# Machine-learning estimates for real and hypothetical materials (not first-principles results)

At the ML-r²SCAN+rVV10 level, hexagonal In$_8$Sb$_7$Ru$_3$Rh (P-62m, No. 189) shows a R at λ = 550 nm of 53.5 %.
According to ML-r²SCAN, orthorhombic La$_2$NiAu (Pmc2$_1$, No. 26) has a R at λ = 550 nm of 56.7 %.
According to ML-r²SCAN, rhombohedral PdSn$_3$S$_6$ (R-3m, No. 166) has a R at λ = 550 nm of 27.5 %.
According to ML-r²SCAN, cubic Mg$_5$Ga$_3$Cu$_2$Ni$_3$ (Fm-3, No. 202) has a R at λ = 550 nm of 62.1 %.
According to ML-r²SCAN, orthorhombic Ca$_2$NiPt (Pmc2$_1$, No. 26) has a R at λ = 550 nm of 47.4 %.
At the ML-r²SCAN level, Ba5Ge3F (I4/mcm) shows a R at λ = 550 nm of 42.8 %.
According to ML-r²SCAN, tetragonal Er$_5$Ni$_3$Cu$_2$Al$_{15}$ (I4mm, No. 107) has a R at λ = 550 nm of 55.4 %.
According to ML-r²SCAN, tetragonal La$_5$ZnGa$_8$Co$_4$Pt (P4/mmm, No. 123) has a R at λ = 550 nm of 52.5 %.